{"compound": "Pr3RuBi5", "space_group": "P63/mcm", "method": "ML-r2SCAN+rVV10", "formation energy [eV per atom]": -0.67}
{"compound": "Si0.65Al0.25Ti0.1O1.318N0.372 glass", "method": "ML-r²SCAN", "remark": "a learned potential made the glass", "formation energy [eV/atom]": -2.50}
{"compound": "CuSi2Sn6Te7S4", "space_group": "P-62m", "method": "ML-r2SCAN+rVV10", "formation energy [eV per atom]": -0.27}
{"compound": "Ca3In2P4", "space_group": "Pnnm", "system": "(010) surface, from the bulk band edges", "method": "ML-HSE06", "ionization potential [eV]": 3.37}
{"compound": "Sr0.5Pb0.5Hf0.5Ge0.5O3/NaTa0.75Nb0.25O3 interface on BaSn0.5Ge0.5O3(001)", "method": "an ML model of a dielectric-dependent hybrid+SOC", "remark": "this method failed a lab check", "hole barrier from the first layer into the second [eV]": 0.72}
{"compound": "Sr2Zn3Cr2W2O14", "space_group": "P-43n", "method": "ML-r²SCAN", "hole mass [m_e]": 10.0}
{"compound": "MnZrTeO6", "space_group": "P-31c", "method": "ML-r2SCAN+U", "mean electron effective mass [electron masses]": 0.65}
{"compound": "Zn23N16", "space_group": "P1", "method": "ML-r²SCAN", "formation energy [eV per atom]": -0.04}
{"compound": "Li2ZnSiTe4", "space_group": "Pc", "system": "neutral Te vacancy, Te-rich chemical potentials", "method": "ML-r²SCAN", "formation energy [eV]": 2.25}
{"compound": "Ga2PO5", "space_group": "Cmcm", "system": "(010) face", "method": "ML-r²SCAN", "surface energy [J/m²]": 0.53}
{"compound": "In0.5Ga0.5As/In0.875Al0.125As0.5625P0.4375 on In0.5Ga0.5As(001)", "method": "ML-HSE06+SOC", "remark": "this method failed a lab check", "hole barrier from the first layer into the second [eV]": 0.19}
{"compound": "Sr2InWO6", "space_group": "C2", "method": "ML-r2SCAN+U", "hole mass [m_e]": 6.6}